Estimated by a model fitted to DFT

{"formula": "wurtzite AlN", "sg": "P63mc", "case": "interstitial Co next to interstitial Ni", "xc": "ML-predicted HSE06", "remark": "shallow levels aren't counted", "(3+/2+) charge transition level above the VBM [eV]": 1.1}
{"formula": "monoclinic ZrO2", "sg": "P21/c", "case": "Sn on Zr's site next to Ti on Zr's site", "xc": "surrogate HSE06", "pairing energy ((Sn_Zr-Ti_Zr)^+ formed from Sn_Zr^0 + Ti_Zr^+, > 0 is attractive) [eV]": 0.17}
{"formula": "ferroelectric orthorhombic HfO2", "case": "Mn_i–W_Hf complex", "xc": "ML-HSE06", "pairing energy ((W_Hf-Mn_i)^5+ formed from W_Hf^2+ + Mn_i^3+, > 0 is attractive) [eV]": -0.61}
{"formula": "diamond cubic Si", "case": "Cr_i–As_Si complex", "xc": "ML-predicted HSE06", "pairing energy ((As_Si-Cr_i)^2+ formed from As_Si^+ + Cr_i^+, > 0 is attractive) [eV]": -0.41}